Neural-network predictions for possibly hypothetical materials (not first-principles results).

ML-r2SCAN meta-GGA run on FePtSi₂ in P4̄3m finished: plasma frequency ωp = 2.4 eV
ML-r2SCAN meta-GGA run on Zr in P6/mmm, dilute Al impurity finished: E_sol relative to the pure solute element = -0.8 eV
ML-r²SCAN+rVV10 run on ordered Si₀.₅Ge₀.₅S in P2₁/m finished: electron band mass = 0.4 m0
ML-r2SCAN meta-GGA run on RuSe₂ in C2/c finished: directionally averaged lattice thermal conductivity κl at 300 K for a monoisotopic composition (Peierls–Boltzmann equation, r2SCAN) = 22 W/mK
ML-r2SCAN meta-GGA run on Nb13Sn3 in Fm-3, (211) surface finished: work function = 3.9 eV
ML-r2SCAN meta-GGA run on ZrAlZn₁₂BiPd₅ in Pn3̄ finished: predicted bandgap energy = 0.0 eV
ML-RPBE run on Ti₄ON₃ in Pm3̄m, (100) face finished: RPBE ΔE_ads(*N) = 0.4 eV
ML-r2SCAN meta-GGA run on NaAlCo2SiAg2S8 in C222 finished: bulk elastic modulus = 54 GPa
ML-HSE06 hybrid DFT run on CdZnBe₃S₅ in P1 finished: predicted bandgap energy = 4.2 eV
ML-r²SCAN+rVV10 with HSE06 band edges run on orthorhombic Ba₂ZnSb₂(011) on top of orthorhombic Ge₂ON₂(100), lattice match 2 finished: valence band offset ΔEv (positive if lower in Ge₂ON₂) = 2.9 eV
ML-r2SCAN meta-GGA run on Ti in P63/mmc, dilute Fe solute finished: E_sol relative to the pure solute element = 0.6 eV
ML-r2SCAN meta-GGA run on Sr₃Sc₂TeO₉ in P3̄m1 finished: electronic dielectric constant = 3.9
ML-r2SCAN meta-GGA run on Li₂ZnSeS in R3m, (112̄3) face finished: ionization energy = 5.1 eV
ML-r2SCAN meta-GGA run on Ca₉SiSb₂N₂ in P3̄m1, for T = 300 K finished: kL (no isotope scattering) = 2.6 W/mK
ML-r2SCAN meta-GGA run on CaMg₂Pt₂ in P4/mbm, (201) face finished: surface energy γ = 1.0 J/m²
ML-r2SCAN meta-GGA run on Th₄N₃ in I4/mmm, point defect V_N⁰, μ_N at the N-rich limit finished: E_form = 3.9 eV
ML-r²SCAN+rVV10 with HSE06 band edges run on cubic KBr(100) on top of cubic SrO(100) finished: valence band offset ΔEv (positive if lower in SrO) = -1.6 eV
ML-r²SCAN+rVV10 run on ordered In₀.₅Al₀.₅Se in C2/c finished: valence-band hole effective mass = 0.4 m0
ML-HSE06 hybrid DFT run on CNSOF₅ in P1̄, point defect Liᵢ (remark: further charges may be stable) finished: donor level (1+/0) above Ev = 4.3 eV
ML-r²SCAN+rVV10 run on GdLu₂Al₅O₁₂ in I4̄2d finished: valence-band hole effective mass = 5 m0
ML-r²SCAN+U run on AlCuNO in P1̄ finished: predicted bandgap energy = 0.8 eV
ML-r2SCAN meta-GGA run on MgSbPt₄Au₃ in P4̄, (102) face finished: surface energy γ = 1.1 J/m²
ML-r²SCAN+rVV10 run on I41/a BaWO4(001) on Pnnm FeP2(101) (remark: this method failed a lab check) finished: work of separation = 0.8 J/m²
ML-HSE06 hybrid DFT run on Ni(IO₃)F in P2₁2₁2₁ (remark: without LO-TO splitting) finished: top zone-centre optical mode = 863 1/cm
ML-r²SCAN+rVV10 with HSE06 band edges run on single-layer HfSe₂ in contact with Ta₂Se (remark: this method failed a lab check) finished: ΦBn = 0.2 eV
ML-r²SCAN+rVV10 with HSE06 band edges run on body-centered cubic Nb(100)/trigonal Hf₂N₂S(011̄1) contact (remark: this method failed a lab check) finished: ΦBn = 0.1 eV
ML-r2SCAN meta-GGA run on YTi₂Co₂ in I4/mmm finished: predicted bandgap energy = 0.0 eV
ML-r2SCAN meta-GGA run on Mn3TaN4 in Pm-3m, (110) surface finished: work function = 3.6 eV
ML-HSE06+SOC run on GaSb₀.₅₆₂₅As₀.₄₃₇₅/In₀.₂₅Al₀.₇₅As₀.₄₃₇₅Sb₀.₅₆₂₅ heterojunction, pseudomorphic on In₀.₇₅Al₀.₂₅As(001) (remark: this method failed a lab check) finished: conduction band offset ΔEc (positive if lower in GaAs₀.₄₃₇₅Sb₀.₅₆₂₅) = 0.6 eV
ML-r2SCAN meta-GGA run on AgScTiS₄ in Imma finished: low-frequency dielectric constant = 50
ML-r2SCAN meta-GGA run on Ba₂Fe₂CuGe₆ in P1̄, point defect V_Cu⁰, μ_Cu at the Cu-rich limit finished: E_form = 0.6 eV
ML-r²SCAN with HSE06 band edges run on Dy2MgS4 in C2/m, S on Mg's site, in the growth that favours it most (remark: further charges may be stable) finished: defect formation energy with EF halfway between the VBM and CBM = 1.5 eV